formula  theory  remark  E$_{form}$ [eV per atom]
amorphous Co75Fe20B5  ML-r2SCAN  a learned potential made the glass  0.1
La$_{0.48}$Hf$_{0.4}$Ti$_{0.12}$O$_{x}$ glass  ML-r2SCAN+rVV10  a learned potential made the glass  -3.7
amorphous Ag19Se38S30Te13  ML-r2SCAN+rVV10  a learned potential made the glass  0.1
Sb–B–Se glass (48 at.% Sb, 5 at.% B and 47 at.% Se)  ML-r2SCAN+rVV10  a learned potential made the glass  -0.1